Learned estimates of DFT results

Task: estimate the ML-r2SCAN result for TiSnS2 (R-3m).
Answer: interband ε2 (1.5 eV) 12.4

Task: estimate the ML-r2SCAN result for Al$_2$PtZr$_6$ (P$\bar{6}$2m, #189).
Answer: cohesive energy 5.79 eV/atom

Q: What does ML-r²SCAN+rVV10 give for La6CuP (C2/m)?
A: The unscreened plasma energy of free electrons is 2.25 eV.

Task: estimate the ML-r²SCAN+rVV10 result for HISr (P4/nmm, #129) (300 K).
Answer: frequency below which heat is carried (90%) 98 cm-1